Estimated by a model fitted to DFT

α-Al2O3, Br on O's site next to C on Al's site
functional: ML-predicted HSE06
binding energy (positive if they attract) (Br_O(+1) + C_Al(+1) → Br_O–C_Al(+2)): 0.98 eV

germanium, nearest-neighbor pair of tellurium substituting for germanium and a sulfur atom occupying a germanium site
functional: ML-HSE06
neutral binding energy: 1.67 eV

rutile SnO2 (space group P42/mnm), Si substituting for Sn in the first coordination shell of Al at a site normally held by Sn
functional: estimated HSE06
binding energy in the neutral charge state: 0.51 eV

zinc-blende GaAs, complex of interstitial F and the As_Ga substitutional defect at nearest-neighbour separation
functional: ML-HSE06
fixed-charge binding energy for As_Ga(0) + F_i(-1) → As_Ga–F_i(-1): 0.35 eV